{"formula": "Y₂PdGa₆", "sg": "P-3m1, no. 164", "xc": "ML-r²SCAN", "interband ε2 (2 eV)": 23}
{"formula": "Y2IrNaIn4", "sg": "Amm2", "xc": "ML-r²SCAN", "lowest plasmon [eV]": 12}
{"formula": "C₈H₇IO", "sg": "P2₁2₁2₁, no. 19", "xc": "ML-r2SCAN+rVV10", "electron mass (along c) [m_e]": 6}
{"formula": "La₈AlAgS₈", "sg": "P-3m1, no. 164", "xc": "ML-r²SCAN", "lowest plasma frequency [eV]": 1.9}